formula; method; n-type barrier height [eV]
Pd (111)–HfGeO4 (001) (scheelite structure) interface; ML-r²SCAN+rVV10 with HSE06 band edges; 2.3
Cu3Au (111)–La2SiO5 (−101) (X1 oxyorthosilicate structure) interface; ML-r²SCAN+rVV10 with HSE06 band edges; 3.0
Fe (110)–ZnWO4 (010) (wolframite structure) interface; ML-r²SCAN+rVV10 with HSE06 band edges; 0.4
Fe(110) on MgWO4(−111) (wolframite structure); ML-r²SCAN+rVV10 with HSE06 band edges; 0.9